Machine-learning estimates, not calculations

surrogate r²SCAN+rVV10 gives trigonal V6C5(0001)/hexagonal AuSn(0001) a work of separation of 2.71 J/m².
surrogate r²SCAN+rVV10 gives hexagonal Zn(0001)/hexagonal Zr5Si3(0001) a work of separation of 2.77 J/m².
surrogate r²SCAN+rVV10 predicts that tetragonal Mo2B(101)/hexagonal La(0001) has a work of separation of 3.29 J/m².
surrogate r²SCAN+rVV10 predicts that CrB-type TaB(010)/orthorhombic Cs2S3(110) (remark: this method failed a lab check: work of separation) has a work of separation of 1.25 J/m².
surrogate r²SCAN+rVV10 gives P6/mmm La10Si8O3(10-10) on P63/mmc Na3Sb(10-10) (remark: this method failed a lab check: work of separation) a work of separation of 0.88 J/m².
surrogate r²SCAN+rVV10 gives rhombohedral La2GeI2(0001)/trigonal La2O3(01-11) a work of separation of 0.32 J/m².
surrogate r²SCAN+rVV10 predicts that trigonal Ti3O(10-11)/monoclinic Ni3Sn4(100) has a work of separation of 3.7 J/m².
surrogate r²SCAN+rVV10 gives rhombohedral YOF(0001)/tetragonal AgGaS2(110) a work of separation of 0.33 J/m².
surrogate r²SCAN+rVV10 predicts that L12 ThRh3(110)/cubic Mg2Sn(111) (remark: this method failed a lab check: work of separation) has a work of separation of 2.97 J/m².
surrogate r²SCAN+rVV10 gives Fd-3m TiW(111) [bcc (111)] on Pm-3m TiTc(111) a work of separation of 7.94 J/m².
surrogate r²SCAN+rVV10 gives orthorhombic HfSi(110)/monoclinic Pt5Se4(001) a work of separation of 1.95 J/m².
surrogate r²SCAN+rVV10 predicts that face-centered cubic Au(111)/D019 Ti3Al(20-21) has a work of separation of 4 J/m².